Approximate values from a learned model for real and hypothetical materials (not first-principles results)

ML-r2SCAN+rVV10 gives BaF10Te2 in C2 a highest zone-center longitudinal optical phonon frequency of 624 1/cm.
ML-DFT-r2SCAN predicts that Cu2S4TiZn in I-42m has a highest zone-center longitudinal optical phonon frequency of 429 1/cm.
ML-r2SCAN+U gives Bi3Ga3O12SrTi in R3 a highest zone-center longitudinal optical phonon frequency of 746 1/cm.
ML-r2SCAN+U predicts that Ba5O12Pu2 in P-1 has a highest zone-center longitudinal optical phonon frequency of 737 1/cm.